{"formula": "Zn₃CuPd₂Hf₃", "sg": "P6̄2m", "xc": "ML-r²SCAN", "bare intraband plasma frequency ħω_p [eV]": 3.62}
{"formula": "MgPd6Sn", "sg": "Cmmm", "xc": "ML-r²SCAN", "bare intraband plasma frequency ħω_p [eV]": 4.42}